## KTaₓNb₁₋ₓO₃ (x = 0.75)/LaGaₓIn₁₋ₓO₃ (x = 0.5) heterojunction, (001) orientation, at the in-plane lattice constant of BaTi₀.₅Ge₀.₅O₃
an ML model of a dielectric-dependent hybrid + spin-orbit coupling results
remark: this method failed a lab check
conduction band discontinuity ΔE_c (positive if higher in LaGa₀.₅In₀.₅O₃): 1.9 eV

## a-SiO₂/a-HfO₂ interface with Ti–In oxide interlayer (cation ratio 75:25)
ML-DFT-r2SCAN results
remark: a learned potential made the glass; this method failed a lab check; the HfO2 is largely crystalline
threshold voltage shift: -0.09 V

## amorphous Te53Sc28Hf19 oxide
ML-r2SCAN+rVV10 results
remark: a learned potential made the glass
tensile modulus: 68 GPa

## TcPS (P21/c), (010) surface, from the bulk band edges
ML-DFT-r2SCAN results
ionization potential: 5.5 eV